InxGa1−xN (x = 0.0625)/In0.25Al0.3125Ga0.4375N heterojunction grown on GaN(0001)
functional: ML-HSE06 + SOC
remark: this method failed a lab check
conduction band discontinuity ΔEc (positive if higher in In0.25Al0.3125Ga0.4375N): -0.14 eV

LaRh2 on AlGaSb2 (001)
functional: ML-DFT (r2SCAN)
interface energy per unit area: -0.18 J/m²

amorphous Sb36Te50S14
functional: ML-r²SCAN+rVV10
remark: a learned potential made the glass
energy of formation from the elements: -0.04 eV atom⁻¹

In0.375Ga0.625As0.375Sb0.625/Cd0.625Mg0.375S0.25Se0.1875Te0.5625 heterojunction grown on InAs(001)
functional: ML-HSE06 + SOC
remark: this method failed a lab check
valence band discontinuity ΔEv (positive if higher in In0.375Ga0.625As0.375Sb0.625): 1.01 eV

Ir2O3 (space group No. 114), (102) face, from the bulk band edges
functional: ML-DFT (r2SCAN)
valence band maximum below the vacuum level: 5.48 eV

CaGe4Se5 (space group No. 1)
functional: ML-DFT (r2SCAN)
modulus of elasticity in shear: 18.0 GPa

O7SnTlY2 (space group No. 2)
functional: ML-DFT (r2SCAN)
estimated band gap: 1.08 eV

Be3Se2Te (space group No. 44)
functional: ML-r²SCAN+rVV10
mh*: 0.46 m0

Ag2CdGeTeS3 (space group Pmn21), neutral Ge vacancy, Ge-rich
functional: ML-DFT (r2SCAN)
formation energy E_f: 3.00 eV

HfSnTa2 (space group No. 131)
functional: ML-DFT (r2SCAN)
plasma frequency: 3.66 eV

Nd2W2O9 (space group P-1), at 300 K
functional: ML-DFT (r2SCAN)
isotope-pure lattice thermal conductivity (LTC): 2.15 W/(m·K)

BaMo3Te3 (space group No. 176)
functional: ML-DFT (r2SCAN)
remark: without LO-TO splitting
highest Γ-point phonon frequency: 256 1/cm